Properties predicted by machine learning for known or invented materials (not simulated directly)

Task: estimate the ML-r²SCAN+rVV10 result for amorphous Se62Nb38 oxide (remark: a learned potential made the glass).
Answer: Young's modulus 49.3 GPa

Task: estimate the ML-HSE06 hybrid DFT result for Ga on Al's site in Ca3AlN3 (space group P21/c) (remark: further charges may be stable).
Answer: transition level above valence band (0/-1) 3.47 eV

Q: What does ML-r2SCAN meta-GGA give for the (110) surface of NbTc2Ge (space group Fm-3m)?
A: The work function is 4.39 eV.

Q: What does ML-r2SCAN meta-GGA give for PaCo2In (space group Fm-3m)?
A: The resistivity at 300 K is 27.8 μΩ cm.

Q: What does ML-r2SCAN meta-GGA give for LiScCdBr3Cl7 (space group P-1)?
A: The hole mass is 3.9 m_e.

Q: What does ML-r2SCAN meta-GGA give for the Ge–Nb antisite pair in Nb2Ge (space group P-62m) (charge: 0)?
A: The energy to exchange two nearby atoms is 3.27 eV.

Q: What does ML-r²SCAN+rVV10 give for a bilayer of MnTe2 (remark: this method failed a lab check)?
A: The work of separation is 0.384 J/m².

Task: estimate the ML-r2SCAN meta-GGA result for glassy Si0.6Al0.26Y0.08La0.06O1.08N0.48 (remark: a learned potential made the glass).
Answer: formation energy -2.45 eV/atom

Task: estimate the ML-r²SCAN+rVV10 result for amorphous Si52Ta25P23 oxide (remark: a learned potential made the glass).
Answer: formation energy -2.80 eV/atom

Task: estimate the ML-HSE06 hybrid DFT result for a (001)-oriented Ni2Ge(P2O7)2 surface (space group C2/c) (from the bulk band edges).
Answer: ionization potential 9.81 eV

Task: estimate the ML-r2SCAN meta-GGA result for amorphous Zr78Au19W3 (remark: a learned potential made the glass).
Answer: density 8.68 g/cm³

Task: estimate the ML-r²SCAN+rVV10 with HSE06 band edges result for R3c BiAlO3(11-20) on I-42m Zr3GeO8(101).
Answer: valence offset (film less substrate) 0.65 eV

Q: What does ML-r2SCAN meta-GGA give for Y6Ni2As2RhSe6 (space group P2/m)?
A: The plasma frequency is 1.95 eV.

Task: estimate the ML-r2SCAN meta-GGA result for glassy TiO2-Ta2O5-Bi2O3 (27 mol% Ta2O5 and 8.1 mol% Bi2O3, balance TiO2) (remark: a learned potential made the glass).
Answer: static dielectric constant 25.3

Task: estimate the ML-r2SCAN meta-GGA result for LiBiPd2O4 (space group P4/nmm).
Answer: mean electron mass 0.60 electron masses

Q: What does an ML model of a learned potential give for glassy Se64Si21Ge15?
A: The density is 3.45 g/cm³.

Q: What does ML-r2SCAN meta-GGA give for Au3Ti8N6 (space group R-3m)?
A: The resistivity at 300 K is 48 μΩ cm.

Task: estimate the ML-r²SCAN and r²SCAN+rVV10 result for HfP2O6F2 (space group P-3m1).
Answer: static permittivity 6.51

Q: What does ML-r2SCAN meta-GGA give for the (001) surface of La6Ni7Sn6 (space group C222)?
A: The surface energy is 1.06 J/m².

Q: What does ML-r2SCAN meta-GGA give for Ca4V2MoO8 (space group P-3m1)?
A: The bulk modulus is 147 GPa.

Q: What does ML-r2SCAN meta-GGA give for Sr2Sn(OH)8 (space group R-3m)?
A: The mean electron mass is 0.47 electron masses.

Task: estimate the ML-r2SCAN meta-GGA result for Hf2ZrSeS2N2 (space group P-1) (remark: without LO-TO splitting).
Answer: top optical phonon 630 cm⁻¹

Q: What does ML-r2SCAN meta-GGA give for Zn6Pt7Al16 (space group Fm-3m)?
A: The shear modulus is 58 GPa.

Task: estimate the ML-r²SCAN+U result for ZnV2O6·2H2O (space group Pnma).
Answer: mean electron mass 7.2 electron masses

Task: estimate the ML-r2SCAN meta-GGA result for NaAlGe2P4 (space group Pc).
Answer: estimated band gap 1.27 eV

Task: estimate the ML-r2SCAN meta-GGA result for a (110)-oriented ZnGa2Ag9 surface (space group P4/mbm).
Answer: surface energy 0.90 J/m²

Task: estimate the ML-r²SCAN+rVV10 result for a tellurium(10-10)/hexagonal molybdenum disulfide (0001) junction (remark: this method failed a lab check).
Answer: work of separation 0.25 J/m²

Q: What does ML-r²SCAN with HSE06's shift give for amorphous Fe51Ca26Ti23 oxide (remark: a learned potential made the glass; this method failed a lab check)?
A: The estimated Tauc gap is 4.17 eV.

Task: estimate the ML-r2SCAN meta-GGA result for a dilute Cu impurity in β-calcium.
Answer: heat of solution from its element 0.72 eV

Task: estimate the ML-r2SCAN meta-GGA result for Rh4In3Tl (space group P-1).
Answer: shear modulus 54 GPa

Task: estimate the ML-r2SCAN meta-GGA result for Y5Ge3/cadmium sulfide (000-1).
Answer: interface energy -2.13 J/m²

Task: estimate the ML-RPBE result for a (01-11)-oriented Y4Ti9Ag2Ge11 surface (space group P-3m1).
Answer: adsorption energy of N by RPBE -1.68 eV